According to ML-DFT-r2SCAN, the (0 0 1) surface of Ba10B4AsRu4Pt3 in Amm2 has a vacuum work function of 2.27 eV.
According to ML-r2SCAN, quasi-harmonic to first order, Al5Ni4Mn7 in P4mm has a r2SCAN-calculated average linear thermal expansivity at room temperature of 15.4 10⁻⁶/K.
At the ML-r2SCAN+rVV10 with HSE06 band edges level, Rh(001) on a Si-ended La2SiO5(010) (X1 oxyorthosilicate structure) substrate shows an n-type Schottky barrier of 2.71 eV.
At the ML-r2SCAN+rVV10 level, C8H2I3NO4Pb in P31 shows an estimated electronic band gap of 2.72 eV.
According to ML-DFT-r2SCAN, rhodium containing dissolved molybdenum at 550 kelvin has an intergranular segregation free energy of -0.17 eV.
According to ML-r2SCAN on a learned potential's paths, Ag vacancy (V_Ag) diffusion in Ag14Cu7P3 in Immm (path: the easiest) has an activation energy for migration of 0.34 eV.
At the ML-r2SCAN+rVV10 with HSE06 band edges level, Ir(111) on a ZnAl2O4(001) (spinel structure) substrate shows an n-type Schottky barrier of 3.15 eV.
At the ML-DFT-r2SCAN level, Rh5RuCa3Ba3 in P-421m shows a ħω_p of 2.75 eV.
According to ML-r2SCAN+rVV10, I4/mcm Zr2Si(001) on P-3m1 PtSe2(0001) (remark: this method failed a lab check) has a W_sep of 2.55 J/m2.
According to ML-DFT-r2SCAN, amorphous Y59Ti26Al15 oxide (remark: a learned potential made the glass) has a zero-frequency dielectric constant of 19.1.
According to ML-DFT-r2SCAN, SiAgHgF8 in I4/mcm has an elastic shear modulus of 15.3 GPa.
According to ML-HSE06 + spin-orbit coupling, Si0.1875Ge0.8125/Al0.3125Ga0.6875As0.75P0.25 on Si0.75Ge0.25(110) (remark: this method failed a lab check) has a hole barrier from Si0.1875Ge0.8125 into Al0.3125Ga0.6875As0.75P0.25 of 0.74 eV.
According to ML-r2SCAN+rVV10, amorphous lead aluminum germanium zirconium oxide (Pb0.33Al0.32Ge0.19Zr0.16O1.51) (remark: a learned potential made the glass) has a density of 5.67 g/cm^3.
According to ML-DFT-r2SCAN, TaPtCuAg in F-43m has an incompressibility of 194 GPa.
At the ML-DFT-r2SCAN level, Hg2TeO5 in C2/c (remark: without LO-TO splitting) shows a highest Γ-point phonon frequency of 728 cm^-1.
According to ML-r2SCAN+rVV10 with HSE06 band edges, P6/mmm NbAu2(10-10) on I-42m Zr3GeO8(001) (remark: this method failed a lab check) has an n-type Schottky barrier of 1.27 eV.
According to ML-DFT-r2SCAN, TlSrAsO4 in P212121 (at 300 K) has a κ_lat without phonon-isotope scattering of 0.85 W m-1 K-1.
At the ML-r2SCAN with HSE06 band edges level, a substitutional Pt impurity at the Ga site in GaN in P63mc (in the growth that favours it most) (remark: further charges may be stable) shows a midgap formation energy of 6.92 eV.
According to ML-DFT-HSE06, Pa4Nb2O15 in Pm-3m has an estimated electronic band gap of 3.68 eV.
According to ML-DFT-r2SCAN, Rh4Ag2Zn18Al19Mn7 in C2 has an elastic shear modulus of 62 GPa.
At the ML-r2SCAN+rVV10 level, cubic Y3Al5O12(110) covered by trigonal MgCl2(0001) (remark: this method failed a lab check) shows a W_sep of 0.33 J/m2.
According to ML-DFT-r2SCAN, Au9Hg6Sn15Nd6Pr10 in R3 has an elastic shear modulus of 35.8 GPa.
According to ML-r2SCAN+rVV10, CdBa3O4 in R-3c has an elastic shear modulus of 34.1 GPa.
According to ML-r2SCAN+rVV10 with HSE06 band edges, the cubic TiN(100)/cubic ZnSe(110) interface (remark: this method failed a lab check) has an n-type Schottky barrier of 0.47 eV.
According to ML-r2SCAN+rVV10, C10H8Dy2N4O14Se in C2/c has a mh* of 8.6 m_e.
According to ML-DFT-r2SCAN, (Sc,Al)Ox-inserted amorphous SiO2/HfO2 (inserted cations: 75% Sc, 25% Al) (remark: a learned potential made the glass; this method failed a lab check; the HfO2 is largely crystalline) has a gate threshold voltage shift of -0.073 V.
According to ML-DFT-r2SCAN, La4Zr2Be2OsI3N in R-3m has an incompressibility of 62 GPa.
According to ML-DFT-r2SCAN, PdRhNi in I4mm has a ħω_p of 6.44 eV.
According to ML-DFT-HSE06, F on S's site in Sr2PbS4 in Ama2 (remark: further charges may be stable) has a (+1/0) thermodynamic transition level above the valence band edge of 1.76 eV.
At the ML-DFT-r2SCAN level, ReN in P63/mmc shows a resistivity ρ at 300 K of 15.3 uOhm cm.
At the ML-r2SCAN+rVV10 with HSE06 band edges level, the cubic TaN(100)/rhombohedral GeTe(11-20) interface (remark: this method failed a lab check) shows an n-type Schottky barrier of 0.49 eV.
At the ML-r2SCAN+U+rVV10 level, Ni15S16 in P-1 shows an elastic shear modulus of 49 GPa.